Crystal & Space group & Method & VB spin splitting [meV] \\
\hline
Cs$_{2}$PdF$_{4}$ & I4/mmm, tetragonal & ML-r2SCAN+SOC & 0.0 \\
N$_{12}$H$_{13}$FSi$_{4}$ & P2$_{1}$, monoclinic & ML-r2SCAN+SOC & 0.0 \\